# Surrogate-model predictions for materials that may not exist (not simulated directly)

We ran ML-r²SCAN on Li2CeS3 (C2/c, #15) and found that its conduction-band effective mass is 31 m_e. When the (011) surface of LiSnSbS4 (Imma) is calculated with ML-r²SCAN, the electron work function is 4.84 eV. We ran ML-G0W0 with spin-orbit coupling on Zn2GeP2Se (P212121) and found that its estimated electronic band gap is 2.18 eV. We ran ML-r²SCAN on KGaS2 (C2/c, #15) and found that its conduction-band effective mass is 0.36 m_e. We ran ML-r²SCAN on SiO2/HfO2 (amorphous, oxide dipole layer with Y/Po = 75/25) (remark: a learned potential made the glass; this method failed a lab check; the HfO2 is largely crystalline) and found that its Vt shift is -0.684 V. We ran ML-r²SCAN with HSE06's shift on a-As30Ge5In8S57 (remark: a learned potential made the glass; this method failed a lab check) and found that its estimated optical band gap Eg from the Tauc plot is 1.97 eV. When Zn(0001) deposited on WO3(010) (monoclinic tungsten trioxide type) is calculated with ML-r²SCAN+rVV10 (remark: this method failed a lab check), the work of interfacial separation per unit area is 0.52 J/m². We ran ML-HSE06 on NH4Li2Be2F7 (Pnma, #62) and found that its estimated electronic band gap is 9.77 eV. When amorphous 60Al2O3–13.9Ta2O5–26.1TiO2 (mol%) is calculated with ML-r²SCAN (remark: a learned potential made the glass), the total dielectric constant (electronic + ionic) is 12.4. When C-type Gd2O3(110) with a cubic ZnSe(110) overlayer is calculated with ML-r²SCAN+rVV10 with HSE06 band edges (remark: 4f levels left out), the Ev(film) - Ev(substrate) is 1.94 eV. We ran ML-r²SCAN+rVV10 on DyInI3Br (P-1, #2) and found that its conduction-band effective mass is 1.06 m_e. When Al39Fe42Mo8Nb11 metallic glass is calculated with ML-r²SCAN (remark: a learned potential made the glass), the ρ is 6.12 g/cm^3. We ran an ML model of a learned potential on a-Si20As23Se57 and found that its ρ is 3.50 g/cm^3. When Ba3CdU2S9 (P-3m1) is calculated with ML-r²SCAN+rVV10 (remark: without LO-TO splitting), the ω_max(Γ) is 399 1/cm. When the (110) surface plane of Nd3Sc2Mn3P7S3O14 (Cm, #8) (from the bulk band edges) is calculated with ML-r²SCAN (remark: 4f levels left out), the E_vac − E_VBM is 4.64 eV. When the junction between β-Al0.25In0.5Ga1.25O3 and β-Al1.5In0.5O3 on β-Ga2O3(−201) is calculated with an ML model of a dielectric-dependent hybrid with spin–orbit coupling (remark: this method failed a lab check), the Ec(second layer) - Ec(first layer) is 1.04 eV. When the (0001) surface plane of Y2Ti4O9 (P-3c1, #165) is calculated with ML-RPBE, the DFT-RPBE adsorption energy E_ads of H is -0.55 eV. We ran ML-r²SCAN+rVV10 on amorphous Sr58Al32Ti10 oxide (remark: a learned potential made the glass) and found that its energy of formation ΔEf is -3.24 eV/atom. When the NbS2–WS2 monolayer interface is calculated with ML-r²SCAN+rVV10 with HSE06 band edges (remark: this method failed a lab check), the n-type Schottky barrier height is 1.98 eV. When C12H15NOS (P-1, #2) is calculated with ML-HSEsol, the estimated electronic band gap is 4.06 eV. We ran ML-r²SCAN+D3 on a-Ga26Sb8Te66 (remark: a learned potential made the glass) and found that its per-atom formation energy is -0.16 eV/atom. When Bi(0001) deposited on ZrO2(110) (polar orthorhombic hafnia structure) is calculated with ML-r²SCAN+rVV10 with HSE06 band edges, the n-type Schottky barrier height is 2.56 eV. We ran ML-r²SCAN on amorphous 57SiO2–21.2Y2O3–21.8TiO2 (mol%) (remark: a learned potential made the glass) and found that its per-atom formation energy is -3.27 eV/atom. We ran ML-HSE06 with spin–orbit coupling on Hg0.5Zn0.5Se/Al0.6875Ga0.3125As on InAs0.375P0.625(001) (remark: this method failed a lab check) and found that its Ev(first layer) - Ev(second layer) is -0.33 eV.